Estimated by a model fitted to DFT

## tetragonal RuIn<sub>3</sub> (001)/hexagonal CdS (11-20)
estimated r2SCAN+rVV10 results
ideal work of separation: 1.45 J/m2

## orthorhombic MoP<sub>2</sub> (010)/hexagonal ZnO (10-10)
estimated r2SCAN+rVV10 results
remark: this method failed a lab check: work of separation
ideal work of separation: 1.38 J/m2

## Pm-3n Mo3Ga(111) on P42/mnm Ti2N(110)
estimated r2SCAN+rVV10 results
ideal work of separation: 4.78 J/m2

## cubic ScPt (110)/orthorhombic BaAg<sub>2</sub> (011)
estimated r2SCAN+rVV10 results
ideal work of separation: 1.48 J/m2

## hexagonal WN (0001)/orthorhombic TiSi (001)
estimated r2SCAN+rVV10 results
ideal work of separation: 5.43 J/m2

## tetragonal Ni<sub>3</sub>P (110)/orthorhombic Cs<sub>2</sub>S<sub>3</sub> (110)
estimated r2SCAN+rVV10 results
remark: this method failed a lab check: work of separation
ideal work of separation: 0.65 J/m2

## cubic CoAl (110)/orthorhombic RuB<sub>2</sub> (100)
estimated r2SCAN+rVV10 results
ideal work of separation: 4.39 J/m2

## orthorhombic NbB (010)/orthorhombic InOF (011)
estimated r2SCAN+rVV10 results
remark: this method failed a lab check: work of separation
ideal work of separation: 2.95 J/m2

## NaCl-type InTe (111)/D019 Ti<sub>3</sub>Al (0001)
estimated r2SCAN+rVV10 results
ideal work of separation: 2.14 J/m2

## full-Heusler Co<sub>2</sub>MnGe (111)/hexagonal Ti (0001)
estimated r2SCAN+rVV10 results
ideal work of separation: 5.34 J/m2

## R-3c Ni3C(11-23) on C2/m Hf2Te(001)
estimated r2SCAN+rVV10 results
ideal work of separation: 2.38 J/m2

## Ni(111) on Ti-ended Ti2GaC(0001) (211 MAX structure)
estimated r2SCAN+rVV10 results
remark: this method has passed no lab check, and failed one on pairs that react
ideal work of separation: 5.37 J/m2